Nd2C2Te (C2/c) by ML-HSE06 (remark: 4f levels left out) => predicted band gap 0.00 eV
KGeClF2 (P21/m) by ML-HSE06 => predicted band gap 4.85 eV
Sr16Hf7IrS32 (P1) by ML-PBE0 => predicted band gap 1.89 eV
Ca3AgGaAs2Se2 (P2/m) by ML-HSE06 => predicted band gap 0.83 eV
BaCrSeO6 (C2) by ML-HSE06 => predicted band gap 2.85 eV
C9H5BrLu2O2 (P-1) by ML-HSE06 => predicted band gap 3.61 eV
USnF6 (Fm-3m) by ML-HSE06 => predicted band gap 3.56 eV
Ag2MnScSe5 (Cmc21) by ML-HSE06 => predicted band gap 0.00 eV
W3Te2Se4 (P3m1) by ML-HSE06 => predicted band gap 0.91 eV
Ba17Sr9MnO27 (P3m1) by ML-PBE0 => predicted band gap 3.92 eV
Sr3Ca4F18 (P-421c) by ML-HSE06 => predicted band gap 2.69 eV
SrSmEuO4 (Fd-3m) by ML-HSE06 (remark: 4f levels left out) => predicted band gap 3.50 eV
AgFrCrO4 (P1) by ML-HSE06 => predicted band gap 3.37 eV
Na3YPd2Ge8 (Pm) by ML-HSE06 => predicted band gap 0.00 eV
ordered Ba0.25Ca0.75Lu2O4 (Pmc21) by ML-HSE06 => predicted band gap 5.10 eV
Ca2H3Br (P-3m1) by ML-HSE06 => predicted band gap 2.43 eV
MgScP (C2/m) by ML-HSE06 => predicted band gap 0.00 eV
Na4VO4(OH) (Pbcn) by ML-DD-RSH-CAM with spin-orbit coupling => predicted band gap 8.13 eV
Tl4PbCd3Cl12 (Im-3m) by ML-HSE06 => predicted band gap 3.86 eV
Na2AlF4 (P21/c) by ML-HSE06 => predicted band gap 4.23 eV
Cs4NaYSiCl12 (I4/mmm) by ML-HSE06 => predicted band gap 4.43 eV
NaSi2Ge4BO11 (P4) by ML-HSE06 => predicted band gap 5.01 eV
Cs16Ag7Bi8RhI48 (I4/m) by ML-HSEsol => predicted band gap 1.61 eV
Y5O4(SeO3)2Cl3 (C2/m) by ML-HSE06 => predicted band gap 5.46 eV
NaGa2O2(AsO4) (C2/c) by ML-HSE06 => predicted band gap 4.57 eV
ZnGa3Al2 (P-1) by ML-HSE06 => predicted band gap 0.00 eV
AgZnIrF6 (Pc) by ML-HSE06 => predicted band gap 3.25 eV
MnGe7H19C15N4O6 (Iba2) by ML-HSE06 => predicted band gap 2.91 eV
LuAl3(BO3)4 (R32) by ML-HSE06 => predicted band gap 7.68 eV
Zr12Hf2RuO28(PO4) (I-42m) by ML-HSE06 => predicted band gap 2.70 eV
Ba2Zn6AsAu13 (I4mm) by ML-HSE06 => predicted band gap 0.00 eV
Cu4Se2S (C2/m) by ML-HSE06 => predicted band gap 0.00 eV